Machine-learning estimates, not calculations

estimated r2SCAN+rVV10 gives the TaN-terminated Ta2N(11−21)/Pb(111) interface (remark: this method has passed no lab check, and failed one on pairs that react) a work of interfacial separation per unit area of 1.96 J/m². estimated r2SCAN+rVV10 predicts that P2/c InNbO4(010) on P63/mmc CaIn2P2(0001) has an interface separation energy of 1.67 J/m². estimated r2SCAN+rVV10 gives Be(0001) grown on BaZrO3(110) (remark: this method failed a lab check: work of separation) an interface separation energy of 1.61 J/m². estimated r2SCAN+rVV10 predicts that Zr3Te(101) grown on LiAlGe(110) (remark: this method failed a lab check: work of separation) has an interface separation energy of 1.87 J/m². estimated r2SCAN+rVV10 predicts that Fd-3m NdMg2(110) on P-4m2 AlInAs2(100) [zincblende (110)] (remark: this method failed a lab check: work of separation) has an interface separation energy of 1.89 J/m². estimated r2SCAN+rVV10 predicts that I-42m V3S(110) on R-3m NaRhO2(10-14) (remark: this method failed a lab check: work of separation) has an interface separation energy of 3.15 J/m². estimated r2SCAN+rVV10 predicts that P-6m2 MoC(11-20) on Fm-3m ZrC(100) has an interface separation energy of 2.55 J/m². estimated r2SCAN+rVV10 predicts that V2GaC(10-10) grown on AuI(001) (remark: this method failed a lab check: work of separation) has an interface separation energy of 0.54 J/m².